Surrogate-model predictions

ML-predicted r2SCAN+rVV10 predicts that Cmcm NiB(010) on P-3m1 Ti2O(0001) has a work of separation (WoS) of 4.55 J/m2.

ML-predicted r2SCAN+rVV10 predicts that Ba$_{2}$MgWO$_{6}$(100) with a SrTiO$_{3}$(100) overlayer has a work of separation (WoS) of 2.96 J/m2.

ML-predicted r2SCAN+rVV10 predicts that Os(0001) on ReO3(110) (rhenium trioxide structure) (remark: this method has passed no lab check, and failed one on pairs that react) has an interfacial cleavage energy of 1.11 J/m2.

ML-predicted r2SCAN+rVV10 predicts that CaPtF$_{6}$(01$\bar{1}$2) with a Cu(110) overlayer (remark: this method failed a lab check: work of separation) has a work of separation (WoS) of 1.08 J/m2.

ML-predicted r2SCAN+rVV10 predicts that Zn$_{3}$Mo$_{2}$O$_{9}$(001) with a TaAs(103) overlayer (remark: this method failed a lab check: work of separation) has a work of separation (WoS) of 0.69 J/m2.

ML-predicted r2SCAN+rVV10 predicts that TiSe$_{2}$(0001) with a Fe$_{4}$N(111) overlayer has a work of separation (WoS) of 1.8 J/m2.

ML-predicted r2SCAN+rVV10 gives Sb$_{2}$AsS$_{2}$(20$\bar{1}$) with a BaAgP(11$\bar{2}$0) overlayer a work of separation (WoS) of 0.75 J/m2.

ML-predicted r2SCAN+rVV10 gives Ba$_{2}$SnO$_{4}$(001) with a Cu(100) overlayer (remark: this method failed a lab check: work of separation) a work of separation (WoS) of 0.75 J/m2.

ML-predicted r2SCAN+rVV10 gives Co$_{2}$MnGa(110) with a V$_{3}$B$_{2}$(100) overlayer a work of separation (WoS) of 4.94 J/m2.

ML-predicted r2SCAN+rVV10 predicts that Si(110) with a Hf(0001) overlayer (remark: this method failed a lab check: work of separation) has a work of separation (WoS) of 3.68 J/m2.

ML-predicted r2SCAN+rVV10 predicts that Ba$_{3}$SiO$_{5}$(112) with an YB$_{12}$(110) overlayer (remark: this method failed a lab check: work of separation) has a work of separation (WoS) of 1.33 J/m2.

ML-predicted r2SCAN+rVV10 predicts that La(001)/ZnTiO$_{3}$(10$\bar{1}$4) (remark: this method failed a lab check: a work of adhesion's change between two substrates) has an interfacial cleavage energy of 2.03 J/m2.

ML-predicted r2SCAN+rVV10 gives PtSn(10$\bar{1}$0) with a W$_{2}$B(001) overlayer a work of separation (WoS) of 3.18 J/m2.

ML-predicted r2SCAN+rVV10 predicts that YAlO$_{3}$(100) with a Sc$_{4}$C$_{3}$(100) overlayer has a work of separation (WoS) of 1.99 J/m2.

ML-predicted r2SCAN+rVV10 gives NdGa$_{2}$(10$\bar{1}$2) with a LaRh$_{2}$(100) overlayer a work of separation (WoS) of 3.14 J/m2.

ML-predicted r2SCAN+rVV10 gives Ca$_{2}$Al$_{2}$O$_{5}$(010) with a Gd$_{3}$GaO$_{6}$(110) overlayer a work of separation (WoS) of 2.08 J/m2.

ML-predicted r2SCAN+rVV10 gives triclinic HfZrO$_{4}$(001) [baddeleyite (001)] with a TiSi(110) overlayer (remark: this method failed a lab check: work of separation) a work of separation (WoS) of 1.67 J/m2.

ML-predicted r2SCAN+rVV10 gives CeO$_{2}$(110) with a cubic La(100) overlayer (remark: this method failed a lab check: work of separation) a work of separation (WoS) of 2.66 J/m2.

ML-predicted r2SCAN+rVV10 predicts that LaRh(010) with a Zr$_{3}$Te(101) overlayer has a work of separation (WoS) of 1.84 J/m2.

ML-predicted r2SCAN+rVV10 predicts that LiRhO$_{2}$(10$\bar{1}$4) with an AlNbO$_{4}$(001) overlayer has a work of separation (WoS) of 1.59 J/m2.

ML-predicted r2SCAN+rVV10 predicts that P21/m TaS3(10-1) on Im-3m Ta(110) has a work of separation (WoS) of 2.88 J/m2.

ML-predicted r2SCAN+rVV10 gives P63/mmc PtSn(10-10) on R3m BaTiO3(11-20) (remark: this method failed a lab check: work of separation) a work of separation (WoS) of 1.05 J/m2.

ML-predicted r2SCAN+rVV10 gives CsPbCl$_{3}$(100) with a Cu$_{2}$CdGeTe$_{4}$(001) overlayer a work of separation (WoS) of 0.34 J/m2.

ML-predicted r2SCAN+rVV10 predicts that W$_{2}$C(101) with a HoHg(100) overlayer has a work of separation (WoS) of 3.95 J/m2.